Surrogate-model predictions

P-3m1 Sc2C(0001) on Pm-3m SmRh(111)
functional: surrogate r²SCAN+rVV10
ideal work of separation: 2.83 J/m^2

Im-3m V(110) on C2/m Ga2O3(100)
functional: surrogate r²SCAN+rVV10
remark: this method failed a lab check: work of separation
ideal work of separation: 2.71 J/m^2

Pd(100) on a PrOI(001) substrate
functional: surrogate r²SCAN+rVV10
remark: this method failed a lab check: work of separation
ideal work of separation: 0.74 J/m^2

KMgF3(110) on a Sm2O2S(01-11) substrate
functional: surrogate r²SCAN+rVV10
ideal work of separation: 0.9 J/m^2

Xe(110) on a BaSnO3(110) substrate
functional: surrogate r²SCAN+rVV10
ideal work of separation: 0.23 J/m^2

AgScO2(01-12) on a RbTmS2(10-11) substrate
functional: surrogate r²SCAN+rVV10
ideal work of separation: 0.69 J/m^2

Bi2Al4O9(010) on a trigonal GeO2(10-10) substrate
functional: surrogate r²SCAN+rVV10
ideal work of separation: 0.94 J/m^2

LaSn3(110) on an AgGaTe2(101) substrate
functional: surrogate r²SCAN+rVV10
remark: this method failed a lab check: work of separation
ideal work of separation: 1.04 J/m^2